Surrogate-model predictions

With ML-estimated r2SCAN+rVV10, we obtain for cubic ZnFe₂O₄ (100) with a monoclinic Ga₂O₃ (100) overlayer a work per unit area to separate the interface into two free surfaces of 1.36 J m-2.
With ML-estimated r2SCAN+rVV10, we obtain for I-4 Ni3P(100) on P63/mmc V2AlC(10-10) a work per unit area to separate the interface into two free surfaces of 2.58 J m-2.
Calculations on Pm-3m NbIr3(100) on I4/mmm NbGa3(001) with ML-estimated r2SCAN+rVV10 yield a work per unit area to separate the interface into two free surfaces of 5.86 J m-2.
Calculations on I4/mcm Ta2B(001) on P4/mmm SrNb4O6(001) with ML-estimated r2SCAN+rVV10 yield a work per unit area to separate the interface into two free surfaces of 3.21 J m-2.
With ML-estimated r2SCAN+rVV10, we obtain for I4/mmm Pt2Si(112) on Fm-3m LaS(100) a work per unit area to separate the interface into two free surfaces of 2.2 J m-2.
Calculations on cubic SrTiO₃ (100) with a cubic Nb₃Sn (100) overlayer with ML-estimated r2SCAN+rVV10 (remark: this method failed a lab check: work of separation) yield a work per unit area to separate the interface into two free surfaces of 2.68 J m-2.
With ML-estimated r2SCAN+rVV10, we obtain for fcc Ag (111) with a rock-salt ThSe (100) overlayer a work per unit area to separate the interface into two free surfaces of 1.36 J m-2.
With ML-estimated r2SCAN+rVV10, we obtain for monoclinic Ir₄Si₅ (001) with a cubic TiC (100) overlayer a work per unit area to separate the interface into two free surfaces of 2.99 J m-2.